Values estimated by a neural network for possibly hypothetical materials (not calculations)

Task: estimate the ML-r2SCAN+rVV10 result for amorphous Hf₁₈.₅Sc₁₄.₅Y₃.₃O₆₃.₇ (remark: a learned potential made the glass).
Answer: density (d) 7.1 g/cc

Q: What does ML-DFT (r2SCAN) give for a (0001)-oriented Fe₃Ru₄Al₈ surface (#166)?
A: The E_vac − EF is 4.5 eV.